ML estimates for possibly hypothetical materials

| compound | space group | system | theory | remark | result |
|---|---|---|---|---|---|
| tetragonal Au$_2$Sr$_4$CaO$_8$ | I4/mmm | native O interstitial | ML-HSE06 | further charges may be stable | (0/−) CTL above the VBM 1.4 eV |
| Cu3In2GaSe6 | C2 | Pd on Cu's site | ML-HSE06 | further charges may be stable | (+/0) CTL above the VBM 0.4 eV |
| monoclinic HfCrAgS$_4$ | Cm | - | ML-r2SCAN+rVV10 | - | CBM effective mass 0.8 m₀ |
| CaPuVAsO8 | C2/m | - | ML-r2SCAN | - | hole effective mass m$_p$* 10 m₀ |
| amorphous aluminum tellurium oxide (Al$_{0.51}$Te$_{0.49}$O$_{1.745}$) | - | - | ML-r2SCAN+rVV10 | a learned potential made the glass | ΔE$_{form}$ -2.1 eV per atom |
| amorphous SiBBaON (28.6 at.% Si, 7.3 at.% B, 2.7 at.% Ba, 42.3 at.% O and 19 at.% N) | - | - | ML-r2SCAN with HSE06's shift | a learned potential made the glass; this method failed a lab check | predicted E$_{Tauc}$ 5.4 eV |
| cubic ScTb$_3$S$_6$ | Ia$\bar{3}$ | - | ML-HSE06 | 4f levels left out | predicted energy gap 2.9 eV |
| tetragonal SZr$_2$Ti | P4/mmm | - | ML-r2SCAN | - | shear modulus μ 62 GPa |